BaFe3O(AsO4)3 in P21/m | ML-r2SCAN+U | speed of sound (longitudinal) 5.4 km/s